# Surrogate-model predictions for real and hypothetical materials

Calculations on glassy FeHfC (atomic ratio Fe:Hf:C = 52:10:38) with ML-r²SCAN (remark: a learned potential made the glass) yield a ΔE_f of 0.19 eV atom⁻¹.
With ML-HSE06 + SOC, we obtain for In0.5625Ga0.4375As/GaSb on AlAs0.9375Sb0.0625(001) (remark: this method failed a lab check) a barrier height for electrons going from In0.5625Ga0.4375As to GaSb of 0.66 eV.
Calculations on Ba12Zn2Mn6O25 (barium zinc manganese oxide) (space group No. 12) with ML-HSE06 yield an estimated band gap of 2.85 eV.
Calculations on Cl1 Cs1 K2 Te1 (space group No. 63) with ML-r²SCAN+rVV10 yield an effective mass of holes of 1.93 m0.
With ML-r²SCAN+rVV10, we obtain for a two-layer Al2Te3 slab (remark: this method failed a lab check) a work of separation of 0.221 J m⁻².
Calculations on C3 Ga1 S20 Y20 (space group No. 12) with ML-r²SCAN yield a shear modulus of 57 GPa.
With ML-r²SCAN, we obtain for a (110)-oriented surface of intermetallic ZrMo3 (space group No. 123) a work function of 4.35 eV.
With ML-r²SCAN, we obtain for Fe2As in contact with CdSe (000-1) an interfacial energy γ of 1.24 J m⁻².
Calculations on Fm-3m NaCl(100) on P63mc AlN(10-10) with ML-r²SCAN+rVV10 (remark: this method failed a lab check) yield a work of separation of 0.71 J m⁻².
Calculations on Sr3Pr4O9 (strontium praseodymium oxide) (space group No. 146) with ML-HSE06 yield an ε_inf of 3.64.
Calculations on the V–Sb antisite pair in ordered V3Sb0.2P12.8 (space group No. 164) (charge: 0) with ML-r²SCAN yield an energy required to interchange two atoms on nearby lattice sites of 1.59 eV.
With ML-PBEsol, we obtain for C10H20O7 (space group P-1) an ε_inf of 2.49.